These calculated values have been blurred a little, so none is exact

[approximate HSE06] α-Al2O3, C occupying one O site next to one F atom in place of a host O atom: charge-conserving binding energy for C_O(+1) + F_O(+1) → C_O–F_O(+2) = -0.22 eV
[approximate HSE06] monoclinic HfO2, Ba on the Hf sublattice next to a single W atom replacing Hf (remark: the host may rearrange around Ba_Hf–W_Hf(+3); the host may rearrange around Ba_Hf(+1); a lower state of Ba_Hf(+1) may be missing): charge-conserving binding energy for Ba_Hf(+1) + W_Hf(+2) → Ba_Hf–W_Hf(+3) = -0.66 eV
[approximate HSE06] h-BN (P63/mmc), C atom occupying a N site next to the N vacancy (remark: C_N–v_N(0) has rearranged away from the named sites; C_N–v_N(-1) has rearranged away from the named sites): 0/-1 ionization level above the VBM = 4.08 eV
[approximate HSE06] C (Fd-3m), Si at a C site paired with a C vacancy: transition level below conduction band (0/-1) = 4.41 eV
[approximate HSE06] wurtzite AlN, substitutional Ga on the Al site next to substitutional Li on the Al site: transition level for -1/-2 relative to the VBM = 1.61 eV
[approximate HSE06] monoclinic ZrO2 (P21/c), N_O-V_O complex: ε(+4/+1) measured down from the conduction band edge = 3.08 eV
[approximate HSE06] 4H-SiC (P63mc), 1NN complex of the Cl_C substitutional defect with the Be-on-Si substitution: binding energy (positive if they attract) (Be_Si(-2) + Cl_C(+1) → Be_Si–Cl_C(-1)) = 3.03 eV
[approximate HSE06] alpha-GaN, Al_Ga-Fe_Ga pair: binding energy (positive if they attract) (Al_Ga(0) + Fe_Ga(0) → Al_Ga–Fe_Ga(0)) = -0.09 eV
[approximate HSE06] crystalline InGaZnO4, with Ga and Zn ordered in rows, 1NN complex of a single Zn atom replacing Ga with a single W atom replacing In (remark: W_In(+3) may not be converged): binding energy of the pair in charge state +2 = 1.11 eV
[approximate r2SCAN] HfSiO4 (I41/amd), P on interstitial sites in the -1 charge state, zircon-type: migration barrier (along [0 0 1]) = 0.07 eV
[approximate HSE06] α-quartz SiO2, one Li atom in an interstitial position next to Al substituting for Si: complex binding energy, Al_Si(-1) + Li_i(+1) → Al_Si–Li_i(0) = 0.92 eV